Neural-network predictions for materials that may not exist

[ML-r²SCAN+rVV10] Au(111) on TiC(110) (remark: this method failed a lab check): work of separation = 2.88 J/m^2
[ML-r²SCAN+rVV10] Ba(110) on rutile-type TiO2(110) (remark: this method failed a lab check): work of separation = 2.39 J/m^2
[ML-r²SCAN+rVV10] Rh(111) on V-ended V3Si(111) (A15 structure) (remark: this method failed a lab check): work of separation = 5.22 J/m^2
[ML-r²SCAN+rVV10] NiAl(110) on MoC(10−11) (remark: this method failed a lab check): work of separation = 3.22 J/m^2
[ML-r²SCAN+rVV10] Ir(001) on Al2SiO5(001) (remark: this method failed a lab check): work of separation = 1.18 J/m^2
[ML-r²SCAN+rVV10] Au(111) on CaZrO3(001) (orthorhombic perovskite structure) (remark: this method failed a lab check): work of separation = 0.84 J/m^2
[ML-r²SCAN+rVV10] Sr(111) on AlN(10−10) (remark: this method failed a lab check): work of separation = 1.52 J/m^2
[ML-r²SCAN+rVV10] Cu(001) on C49-type TiSi2(001) (remark: this method failed a lab check): work of separation = 3.20 J/m^2
[ML-r²SCAN+rVV10] Re(0001) on Si-terminated Ti3SiC2(0001) (remark: this method failed a lab check): work of separation = 4.58 J/m^2
[ML-r²SCAN+rVV10] Fe(110) on TiSi2(001) (C49 structure) (remark: this method failed a lab check): work of separation = 4.04 J/m^2
[ML-r²SCAN+rVV10] Fe(110) on LiTaO3(10−10) (remark: this method failed a lab check): work of separation = 1.58 J/m^2
[ML-r²SCAN+rVV10] Be(0001) on YB6(111) (remark: this method failed a lab check): work of separation = 2.12 J/m^2
[ML-r²SCAN+rVV10] CuPd(110) on Ta2B(101) (CuAl2 structure) (remark: this method failed a lab check): work of separation = 4.39 J/m^2
[ML-r²SCAN+rVV10] CuZn(110) on HfC(001) (remark: this method failed a lab check): work of separation = 2.17 J/m^2
[ML-r²SCAN+rVV10] Ga(010) on Si-terminated CoSi(111) (remark: this method failed a lab check): work of separation = 2.54 J/m^2
[ML-r²SCAN+rVV10] Mg(0001) on Re-ended ReB2(0001) (rhenium diboride structure) (remark: this method failed a lab check): work of separation = 2.75 J/m^2